formula & space group & method & plasma frequency [eV] \\
\hline
ZrCuSnRhO8 & P-31m & ML-DFT-r2SCAN & 1.06 \\